Neural-network predictions for known or invented materials (not simulated directly)

ML-r2SCAN+rVV10 run on interface between Fe(110) and Ti2N(111) finished: equilibrium interfacial distance d0 = 2.02 Å
ML-r2SCAN+rVV10 run on interface between CoAl(110) and Pb-terminated PbTiO3(100) finished: equilibrium interfacial distance d0 = 2.34 Å
ML-r2SCAN+rVV10 run on interface between NiAl(110) and ZnF2(110) finished: equilibrium interfacial distance d0 = 1.80 Å
ML-r2SCAN+rVV10 run on interface between Li(110) and Sr-terminated SrVO3(001) finished: equilibrium interfacial distance d0 = 2.37 Å
ML-r2SCAN+rVV10 run on interface between Ta(110) and La2SiO5(−101) finished: equilibrium interfacial distance d0 = 1.70 Å
ML-r2SCAN+rVV10 run on interface between Ag(111) and YOF(0001) finished: equilibrium interfacial distance d0 = 2.70 Å
ML-r2SCAN+rVV10 run on interface between Li(110) and Mo2N(001) finished: equilibrium interfacial distance d0 = 2.01 Å
ML-r2SCAN+rVV10 run on interface between Rh(001) and Pd2Si(0001) finished: equilibrium interfacial distance d0 = 1.66 Å
ML-r2SCAN+rVV10 run on interface between In(101) and Y2SiO5(001) finished: equilibrium interfacial distance d0 = 2.44 Å
ML-r2SCAN+rVV10 run on Pd(001) on Ti-ended Ti3SiC2(0001) (312 MAX structure) finished: equilibrium interfacial distance d0 = 2.03 Å
ML-r2SCAN+rVV10 run on Fe(110) on Sr-ended SrHfO3(010) (orthorhombic perovskite structure) finished: equilibrium interfacial distance d0 = 2.43 Å
ML-r2SCAN+rVV10 run on Hf(0001) on Mo2N(100) (anti-anatase structure) finished: equilibrium interfacial distance d0 = 2.08 Å
ML-r2SCAN+rVV10 run on RuAl(110) on Ta2B(101) (CuAl2 structure) finished: equilibrium interfacial distance d0 = 1.95 Å
ML-r2SCAN+rVV10 run on interface between Ir(111) and MgF2(110) finished: equilibrium interfacial distance d0 = 2.28 Å
ML-r2SCAN+rVV10 run on interface between NiAl(110) and C54-structured TiSi2(111) finished: equilibrium interfacial distance d0 = 1.55 Å
ML-r2SCAN+rVV10 run on interface between Ti(0001) and V-terminated V3Si(001) finished: equilibrium interfacial distance d0 = 1.90 Å
ML-r2SCAN+rVV10 run on interface between Al3Sc(111) and tetragonal zirconia-structured HfO2(101) finished: equilibrium interfacial distance d0 = 1.59 Å
ML-r2SCAN+rVV10 run on Rh(001) on ZrN(001) (rock salt structure) finished: equilibrium interfacial distance d0 = 2.20 Å
ML-r2SCAN+rVV10 run on interface between Au(111) and TiAl-terminated Ti3AlC(001) finished: equilibrium interfacial distance d0 = 2.12 Å
ML-r2SCAN+rVV10 run on interface between Ta(110) and SnO2(101) finished: equilibrium interfacial distance d0 = 1.18 Å
ML-r2SCAN+rVV10 run on Pb(111) on YVO4(100) (zircon structure) finished: equilibrium interfacial distance d0 = 2.57 Å
ML-r2SCAN+rVV10 run on interface between CuZn(110) and PtSi(111) finished: equilibrium interfacial distance d0 = 1.73 Å
ML-r2SCAN+rVV10 run on interface between Pt(111) and Ta2Si(112) finished: equilibrium interfacial distance d0 = 1.75 Å
ML-r2SCAN+rVV10 run on Sb(0001) on WB(110) (α-MoB structure) finished: equilibrium interfacial distance d0 = 2.17 Å
ML-r2SCAN+rVV10 run on interface between Ni(111) and Pd2Si(11−21) finished: equilibrium interfacial distance d0 = 1.80 Å
ML-r2SCAN+rVV10 run on interface between Rh(001) and polar orthorhombic hafnia-structured ZrO2(100) finished: equilibrium interfacial distance d0 = 1.53 Å
ML-r2SCAN+rVV10 run on interface between Sb(0001) and AlPO4(10−12) finished: equilibrium interfacial distance d0 = 2.86 Å
ML-r2SCAN+rVV10 run on CuAu(101) on Pt2Si(112) (ThH2 structure) finished: equilibrium interfacial distance d0 = 2.11 Å
ML-r2SCAN+rVV10 run on interface between Ir(001) and ZnF2(100) finished: equilibrium interfacial distance d0 = 1.81 Å
ML-r2SCAN+rVV10 run on interface between W(110) and TaC(110) finished: equilibrium interfacial distance d0 = 1.97 Å
ML-r2SCAN+rVV10 run on interface between W(110) and NaCl(110) finished: equilibrium interfacial distance d0 = 2.55 Å
ML-r2SCAN+rVV10 run on interface between Pd(111) and PtCoO2(11−20) finished: equilibrium interfacial distance d0 = 2.02 Å